Approximate values from a learned model for possibly hypothetical materials (not calculations).

La₂HfTaN₄ (space group P2/m, no. 10) was studied in ML-r2SCAN, where its reflectivity at 650 nm equals 61.8 %. ordered Hf₀.₅Ti₁.₅Al (space group I222, no. 23) was studied in ML-r2SCAN, where its reflectivity at 650 nm equals 54.7 %.